Estimated by a model fitted to DFT

Sc5Si3 (10-10) (P6_3/mcm) deposited on TiGa3 (001) (I4/mmm) | ML-predicted r²SCAN+rVV10 | W_sep: 2.78 J/m²
MoO2 (101) (P4_2/mnm) deposited on Os (0001) (P6_3/mmc) | ML-predicted r²SCAN+rVV10 | W_sep: 3.3 J/m²